Estimated by a model fitted to DFT

At the surrogate r²SCAN+rVV10 level, LaSF(001) with a CuAl(001) overlayer (remark: this method failed a lab check: work of separation) shows a separation work of 1.1 J/m².

At the surrogate r²SCAN+rVV10 level, ZrAl3(001) with an ErSb(100) overlayer shows a separation work of 1.6 J/m².